Compound	Space group	Functional	Result
trigonal Al2Ti2SnGePbO13	P3	ML-r²SCAN	electronic dielectric constant 4.78
rhombohedral GeSb2Se4	R3m	ML-r²SCAN	r2SCAN high-frequency relative permittivity 26.3
rhombohedral RbNdS2	R-3m	ML-r²SCAN	r2SCAN high-frequency relative permittivity 4.53
SiGe3Bi8O20	P-3	ML-HSE	electronic dielectric constant 4.69
rhombohedral SrIr2Al2O7	R32	ML-r²SCAN	electronic dielectric constant 4.33
hexagonal ordered W0.5Mo0.5Te0.5Se1.5	P-6m2	ML-r²SCAN and r²SCAN+rVV10	electronic dielectric constant 13.3
orthorhombic Sc7CrAg8Sn8Se24	Pnma	ML-r²SCAN	r2SCAN high-frequency relative permittivity 11.8
tetragonal GdLu2Al5O12	I-42d	ML-HSE	electronic dielectric constant 3.48
Ga2SiS5	R-3m	ML-r²SCAN and r²SCAN+rVV10	electronic dielectric constant 6.70
monoclinic Ca3VNi2F15	C2/c	ML-HSE	electronic dielectric constant 2.45
cubic Cd4Al6Te13	I-43m	ML-r²SCAN	r2SCAN high-frequency relative permittivity 7.13
monoclinic SrLaAgTe3	C2/m	ML-r²SCAN	electronic dielectric constant 7.93
rhombohedral AsSiTe3	R-3	ML-r²SCAN	electronic dielectric constant 16.9
tetragonal NiCoMnF6	P4_2nm	ML-r²SCAN+U and HSE06	electronic dielectric constant 2.39
GeAs4S8	F-43m	ML-r²SCAN	r2SCAN high-frequency relative permittivity 10.5
tetragonal Rb6Fe2O5	P4_2/mnm	ML-r²SCAN+U and HSE06	electronic dielectric constant 3.03
BiTi2CoO6	R3	ML-HSE	electronic dielectric constant 6.12
Ti3B7O13Br	F-43c	ML-HSE	electronic dielectric constant 3.72
rhombohedral Li3Al2O8	R3m	ML-HSE	electronic dielectric constant 2.81
Lu4As2O9	P1	ML-r²SCAN	electronic dielectric constant 3.69
orthorhombic IrSbSe	Pca2_1	ML-HSE	electronic dielectric constant 14.2
monoclinic Be(ClO4)2	P2_1/c	ML-r²SCAN	electronic dielectric constant 2.31
cubic Sr2MgTeO6	Fm-3m	ML-r²SCAN	r2SCAN high-frequency relative permittivity 3.46
monoclinic InPb3AuI10	P2_1/m	ML-r²SCAN	r2SCAN high-frequency relative permittivity 6.12